# Surrogate-model predictions for materials that may not exist

Formula  Symmetry  Method  Hole effective mass m$_h$* [m_e]
monoclinic In$_2$Cr$_2$O$_7$  #12  ML-r2SCAN+U  4.4
triclinic N$_{13}$H$_{14}$F$_2$SiZr  #2  ML-r2SCAN+rVV10  11.9
Se13H13I3O3  P-1  ML-r2SCAN+rVV10  3.08
tetragonal HoBi$_2$O$_4$I  #123  ML-r2SCAN meta-GGA  0.73